These calculated values have been blurred a little, so none is exact.

Here the lowest energy found relative to the nearest pair (charge -3, 4.24 Å apart) for Mg on Hf's site next to N on O's site in monoclinic HfO2 (P21/c) is given by approximate r²SCAN as about -0.32 eV.
System: interstitial vanadium diffusion in garnet Al5O12Y3 (Ia-3d, No. 230, net charge +4, unpaired electrons: 1) (remark: In r2SCAN a form with the displaced host atom further from the guest, or the host further rearranged, lies up to 0.2 eV below the lowest compact form); functional: approximate HSE06; migration barrier (in all three dimensions): about 0.96 eV.
The approximate r²SCAN+rVV10 with HSE06 band edges data give the electron barrier for a body-centered cubic Nb(100)/orthorhombic antiperovskite Ba3GeO(010) stack (remark: this method failed a lab check: a barrier's change between two metals on one substrate) as about 0.24 eV.
Estimated migration barrier (along [0 1 0]) for Hf_i migration in θ-Al2O3 (C2/m, No. 12, net charge +4) (remark: The lowest form distorts the whole of the smaller supercell, so paths through it had only the larger one's lighter search; In r2SCAN a form with the displaced host atom further from the guest, or the host further rearranged, lies up to 0.3 eV below the lowest compact form) (approximate r²SCAN): 1.76 eV.
